# Output of a DFT surrogate for materials that may not exist

Compound, Symmetry, Case, Functional, Result
Be2Si3O8, C2, temperature: 300, ML-r²SCAN, direction-averaged phonon thermal conductivity of the isotopically pure crystal at room temperature from the Boltzmann transport equation with r2SCAN 15.8 W m-1 K-1
triclinic BGe3H4NO8, P-1, temperature: 300, ML-r²SCAN, direction-averaged phonon thermal conductivity of the isotopically pure crystal at room temperature from the Boltzmann transport equation with r2SCAN 4.1 W m-1 K-1
orthorhombic AlBa2CsTe4, Pnma, temperature: 300, ML-r²SCAN+rVV10, direction-averaged phonon thermal conductivity of the isotopically pure crystal at room temperature from the Boltzmann transport equation with r2SCAN 0.35 W m-1 K-1
triclinic Hg3Mg8TcTe12, P1, temperature: 300, ML-r²SCAN, direction-averaged phonon thermal conductivity of the isotopically pure crystal at room temperature from the Boltzmann transport equation with r2SCAN 1.41 W m-1 K-1
BaMnSc2S5, Pnma, temperature: 300, ML-r²SCAN+rVV10, direction-averaged phonon thermal conductivity of the isotopically pure crystal at room temperature from the Boltzmann transport equation with r2SCAN 2.14 W m-1 K-1
monoclinic Cd2Se3TeZn2, C2, -, ML-r²SCAN, direction-averaged phonon thermal conductivity of the isotopically pure crystal at room temperature from the Boltzmann transport equation with r2SCAN 5.2 W m-1 K-1
orthorhombic KMnSe3Sm, Cmcm, at 300 K, ML-r²SCAN+rVV10, κ_lat without phonon-isotope scattering 1.30 W m-1 K-1
tetragonal PtSe3Zn2, P4_2/mmc, temperature: 300, ML-r²SCAN, direction-averaged phonon thermal conductivity of the isotopically pure crystal at room temperature from the Boltzmann transport equation with r2SCAN 11.9 W m-1 K-1
Rb3Cr7O12, C2/m, at 300 K, ML-r²SCAN, κ_lat without phonon-isotope scattering 12.8 W m-1 K-1
Ca3Cd2ReO7, R3, -, ML-r²SCAN, direction-averaged phonon thermal conductivity of the isotopically pure crystal at room temperature from the Boltzmann transport equation with r2SCAN 3.5 W m-1 K-1
monoclinic Al14P8Te9, P2_1, temperature: 300, ML-r²SCAN, direction-averaged phonon thermal conductivity of the isotopically pure crystal at room temperature from the Boltzmann transport equation with r2SCAN 7.2 W m-1 K-1
triclinic Cs12Fe6O19Sr3W, P-1, at 300 K, ML-r²SCAN+U, κ_lat without phonon-isotope scattering 0.73 W m-1 K-1
monoclinic CdI, Pc, at 300 K, ML-r²SCAN+rVV10, κ_lat without phonon-isotope scattering 0.40 W m-1 K-1
orthorhombic CoO4ScV, Imma, at 300 K, ML-r²SCAN+U, κ_lat without phonon-isotope scattering 19.4 W m-1 K-1
tetragonal Bi2ClDyO4, P4/mmm, at 300 K, ML-r²SCAN, κ_lat without phonon-isotope scattering 6.7 W m-1 K-1
dolomite-type C2MgO6Sr, -, at 300 K, ML-r²SCAN, κ_lat without phonon-isotope scattering 2.75 W m-1 K-1